# Surrogate-model predictions for materials that may not exist

La6Ti9Pd7 [P3, No. 143] was studied in ML-DFT (r2SCAN), where its predicted energy gap equals 0.00 eV.